Surrogate-model predictions

Calculations on Fm-3m YSe(100) on R-3m RbHoSe2(11-20) with ML-estimated r²SCAN+rVV10 (remark: this method failed a lab check: work of separation) yield an ideal work of separation of 0.77 J/m².